Machine-learning estimates, not calculations

ML-r2SCAN+rVV10 gives Fm-3m ScB12(110) on I4/m Zr5Te4(100) a work of separation of 1.29 J/m².

ML-r2SCAN+rVV10 gives cubic Rh(111) on top of tetragonal FePd(001) a work of separation of 5.29 J/m².

ML-r2SCAN+rVV10 gives cubic Na(100) on top of orthorhombic WTe2(001) a work of separation of 0.72 J/m².

ML-r2SCAN+rVV10 gives cubic MgCu2(111) on top of cubic GaSb(111)A (remark: this method failed a lab check: work of separation) a work of separation of 1.74 J/m².

ML-r2SCAN+rVV10 gives cubic TiRu(110) on top of orthorhombic SrCaGe(100) (remark: this method failed a lab check: work of separation) a work of separation of 1.51 J/m².

ML-r2SCAN+rVV10 predicts that tetragonal Hf2Si(101) on top of orthorhombic Rb2P3(111) (remark: this method failed a lab check: work of separation) has a work of separation of 1.31 J/m².

ML-r2SCAN+rVV10 predicts that tetragonal Ti4O5(100) on top of orthorhombic FeAl6(100) has a work of separation of 2.29 J/m².

ML-r2SCAN+rVV10 gives orthorhombic Cu3Sn(021) on top of orthorhombic BiTi8O7(010) a work of separation of 1.54 J/m².

ML-r2SCAN+rVV10 gives P-6m2 LiPd(10-10) on Fm-3m K2SnCl6(111) (remark: this method failed a lab check: work of separation) a work of separation of 1.45 J/m².

ML-r2SCAN+rVV10 gives hexagonal TaSi2(0001) on top of rhombohedral MgB9N(0001) (remark: this method failed a lab check: work of separation) a work of separation of 3.37 J/m².

ML-r2SCAN+rVV10 gives Pcca BiGaO3(001) on Pm-3m TlCl(100) a work of separation of 0.34 J/m².

ML-r2SCAN+rVV10 predicts that Pm-3m LaPb3(100) on P4/nmm Ba2OTe(001) (remark: this method failed a lab check: work of separation) has a work of separation of 0.77 J/m².

ML-r2SCAN+rVV10 gives hexagonal WC(10-10) on top of hexagonal Al5C3N(0001) (remark: this method failed a lab check: work of separation) a work of separation of 1.51 J/m².

ML-r2SCAN+rVV10 gives cubic ScPdSb(110) on top of cubic La2Hf2O7(110) a work of separation of 1 J/m².

ML-r2SCAN+rVV10 predicts that rhombohedral B13C2(0001) on top of TiSi2(010) (Fddd) has a work of separation of 3.43 J/m².

ML-r2SCAN+rVV10 predicts that hexagonal V2GaC(0001) on top of hexagonal Ti3Al(0001) has a work of separation of 5.27 J/m².